| Formula | Symmetry | Functional | Result |
|---|---|---|---|
| ZnSnSb2 | P-4m2, No. 115 | ML-r2SCAN+rVV10 | specific heat c_v at 298 K 0.223 kJ/(kg K) |
| TaZn6Co2Mo4 | Pnma, No. 62 | ML-DFT-r2SCAN | interband contribution to ε_2 at 1 eV 41.6 |